Approximate values: calculated results with some random noise added.

The approximate DFT (r2SCAN) functional places the pairing energy ((C_O-Mg_Si)′′ formed from C_O^{×} + Mg_Si′′, energy cost of separating the pair) for C on O's site next to Mg on Si's site in alpha-quartz SiO2 (P3221) at -0.44 eV.
In approximate hybrid DFT (HSE06), the pairing energy (Fermi level at the host's own trapped hole's level, energy cost of separating the pair) associated with an aluminum–carbon defect pair (Al_Hf–C_O) in HfZrO4 (Pc, no. 7, ordered arrangement of the alloy atoms) (remark: the host may rearrange around Al_Hf–C_O(+5); Al_Hf–C_O(+5) may not be converged; the host may rearrange around Al_Hf(+1); the host may rearrange around C_O(+6); C_O(+6) may not be converged) is about 2.0 eV.
With the approximate hybrid DFT (HSE06) functional, the pairing energy (n-type limit, EF = Ec, energy cost of separating the pair) for an arsenic–silicon defect pair (As_Ge–Si_Ge) in Ge works out to about -0.2 eV.
Property: pairing energy ((F_O-V_La)′′′′ formed from F_O′ + V_La′′′, energy cost of separating the pair); system: a fluorine–vacancy defect pair (F_O–V_La) in hexagonal La2O3 (remark: F_O–v_La can rearrange into a lower defect); approximate PBE0 value: about -0.20 eV.
If approximate DFT (r2SCAN) is used for C on O's site next to Y on Hf's site in HfZrO4 (Pc, an ordered alloy) (remark: the host may rearrange around C_O–Y_Hf(+3); the host may rearrange around C_O(+4)), the resulting pairing energy ((C_O-Y_Hf)^{•••} formed from C_O^{••••} + Y_Hf′, energy cost of separating the pair) is 0.5 eV.
